Machine-learning estimates, not calculations

According to estimated r2SCAN+rVV10, the Cr(111)/TaGe2(0001) interface has a work of separation per unit area of 3.31 J m-2. At the estimated r2SCAN+rVV10 level, the Ti2O(10-10)/Zr5Te4(110) interface shows a work of separation per unit area of 2.53 J m-2. At the estimated r2SCAN+rVV10 level, the Pd3S(001)/SrO(100) interface (remark: this method failed a lab check: work of separation) shows a work of separation per unit area of 1.4 J m-2. At the estimated r2SCAN+rVV10 level, Cmcm Fe3Al2Si4(001) on Fm-3m PbS(111) (remark: this method failed a lab check: work of separation) shows a work of separation per unit area of 1.32 J m-2. At the estimated r2SCAN+rVV10 level, the MgCu2(100)/Nb2Se3(10-1) interface shows a work of separation per unit area of 1.28 J m-2. According to estimated r2SCAN+rVV10, the TiSe2(0001)/BaF2(110) interface (remark: this method failed a lab check: work of separation) has a work of separation per unit area of 0.25 J m-2. At the estimated r2SCAN+rVV10 level, the NiSb(10-11)/TiN(100) interface shows a work of separation per unit area of 1.96 J m-2. At the estimated r2SCAN+rVV10 level, the Nb3S4(11-20)/Zr(0001) interface shows a work of separation per unit area of 2.78 J m-2. At the estimated r2SCAN+rVV10 level, Cu3Au(111) on Si-terminated 312 MAX-type Ti3SiC2(0001) (remark: this method has passed no lab check, and failed one on pairs that react) shows an interface separation energy of 2.96 J m-2. At the estimated r2SCAN+rVV10 level, the YH2(110)/TiAl(101) interface shows a work of separation per unit area of 2.09 J m-2. At the estimated r2SCAN+rVV10 level, the AgGaS2(101)/PtAs2(100) interface shows a work of separation per unit area of 0.91 J m-2. According to estimated r2SCAN+rVV10, the Cr(110)/TlSbTe2(0001) interface (remark: this method failed a lab check: work of separation) has a work of separation per unit area of 1.26 J m-2. At the estimated r2SCAN+rVV10 level, I4/mmm TiAl3(001) on Pm-3m TbZn(110) shows a work of separation per unit area of 2.72 J m-2. At the estimated r2SCAN+rVV10 level, Cu(001) on MnP-type PdSi(011) (remark: this method has passed no lab check, and failed one on pairs that react) shows an interface separation energy of 2.8 J m-2. At the estimated r2SCAN+rVV10 level, Pm-3m VTc(100) on R-3m Ti5Al2C3(0001) shows a work of separation per unit area of 4.86 J m-2. At the estimated r2SCAN+rVV10 level, the Ag2BaSnSe4(010)/RbDyS2(0001) interface shows a work of separation per unit area of 0.31 J m-2.